These calculated values have been blurred a little, so none is exact

At the approximate HSE06 level, Ge on Si's site next to Ge on Si's site in 4H-SiC in P63mc shows a pair binding energy (energy released on pairing) for Fermi level at the conduction band minimum of -0.02 eV.